Calculated results with some random noise added

compound & space group & system & theory & remark & result \\
\hline
calcium fluoride & Fm-3m & complex of a calcium monovacancy and sodium incorporated on the calcium sublattice & approximate HSE06 & - & E_bind (isolated defects minus complex) for (Na_Ca–V_Ca)′′ from Na_Ca′ + V_Ca′ -0.2 eV \\
2H-tungsten diselenide & - & complex of a selenium monovacancy and phosphorus incorporated on the selenium sublattice & approximate HSE06 & - & E_bind (isolated defects minus complex) for (P_Se–V_Se)× from P_Se× + V_Se× 0.43 eV \\
wurtzite GaN & P63mc & Ca on Ga's site next to Sc on Ga's site & approximate HSE06 & - & E(+/0) - E_VBM -0.33 eV \\
cubic yttria & Ia-3 & complex of nitrogen incorporated on the oxygen sublattice and nitrogen incorporated on the oxygen sublattice & approximate HSE06 & - & E_bind (isolated defects minus complex) for (N_O–N_O)′′ from N_O′ + N_O′ -0.43 eV \\
zinc-blende GaAs & F-43m & Ga on As's site next to S on As's site & approximate HSE06 & - & E_bind (isolated defects minus complex) for neutral defects 1.24 eV \\
monoclinic hafnia & - & complex of the copper interstitial and strontium incorporated on the hafnium sublattice & approximate HSE06 & the host may rearrange around Sr_Hf–Cu_i(-3) & E_bind (isolated defects minus complex) for (Sr_Hf–Cu_i)′′′ from Sr_Hf′′ + Cu_i′ -0.23 eV \\
ordered ferroelectric Hf0.5Zr0.5O2 & - & interstitial nitrogen (N_i) diffusion, charge state -3 & approximate HSE06 & - & energy barrier for migration along [1 0 0] 1.12 eV \\
anatase titania & - & complex of yttrium incorporated on the titanium sublattice and nitrogen incorporated on the oxygen sublattice & approximate HSE06 & N_O–Y_Ti(+6) may not be converged; N_O–Y_Ti(+4) has rearranged away from the named sites; N_O–Y_Ti(+4) may not be converged; the host may rearrange around N_O–Y_Ti(+4); the host may rearrange around N_O–Y_Ti(+6) & E(6+/4+) - E_VBM 1.17 eV \\